- 1L InSe in contact with Os(10-10): ML-r2SCAN+rVV10 with HSE06 band edges (remark: this method failed a lab check) Ec − EF at the interface 1.02 eV
- 1L PdS2 in contact with VSe2: ML-r2SCAN+rVV10 with HSE06 band edges (remark: this method failed a lab check) Ec − EF at the interface 1.17 eV
- monolayer α-In2Se3 (tetrahedral In down) on TiN(100): ML-r2SCAN+rVV10 with HSE06 band edges (remark: this method failed a lab check) Ec − EF at the interface -0.11 eV
- 1L α-In2Se3 (tetrahedral In down) in contact with TaN(100): ML-r2SCAN+rVV10 with HSE06 band edges (remark: this method failed a lab check) Ec − EF at the interface 0.15 eV
- 1L SnS in contact with TiTe2: ML-r2SCAN+rVV10 with HSE06 band edges (remark: this method failed a lab check) Ec − EF at the interface 1.72 eV
- monolayer MoTe2 on NbC(100): ML-r2SCAN+rVV10 with HSE06 band edges (remark: this method failed a lab check) Ec − EF at the interface 0.25 eV
- monolayer SnSe on VN(100): ML-r2SCAN+rVV10 with HSE06 band edges (remark: this method failed a lab check) Ec − EF at the interface 0.40 eV
- 1L WSSe (S side down) in contact with Ag(100): ML-r2SCAN+rVV10 with HSE06 band edges (remark: this method failed a lab check) Ec − EF at the interface 0.39 eV